# Machine-learning estimates for possibly hypothetical materials (not simulated directly)

Al3Sc(111) on LaPO4(010) (monazite structure) / ML-r2SCAN+rVV10 with HSE06 band edges / φ_Bn: 2.9 eV
LaAu₂Zn₆ intermetallic (space group #123), (001) slab / ML-r2SCAN meta-GGA / electron work function: 3.3 eV
AgY4F13 (space group I-4) / ML-r2SCAN meta-GGA / hole effective mass m_p*: 29 m_0
film of fcc Al(111) on hexagonal SrIn₂P₂(0001), lattice match 2 / ML-r2SCAN+rVV10 with HSE06 band edges (remark: this method failed a lab check) / φ_Bn: 0.9 eV
SrF₂(110) (fluorite type) with a Sn(100) overlayer / ML-r2SCAN+rVV10 with HSE06 band edges / φ_Bn: 3.9 eV
Ti₆ON₅ (space group #12), (101̄) slab / ML-r2SCAN meta-GGA / electron work function: 2.6 eV
TaTiBaCsO₆ (space group #36) / ML-r2SCAN meta-GGA / ε(0): 48
Mg2SnGeP4 (space group I-4) / ML-G0W0 with spin-orbit coupling / estimated energy band gap: 2.5 eV